# Learned estimates of DFT results for real and hypothetical materials

ML-r2SCAN run on 42La2O3–32Al2O3–26Ta2O5 glass (mol%) (remark: a learned potential made the glass) finished: estimated Eg including tail states = 4.17 eV
ML-r2SCAN+rVV10 run on Pt (001)/andalusite-structured Al2SiO5 (001) stack (remark: this method failed a lab check) finished: work of separation = 1.03 J m⁻²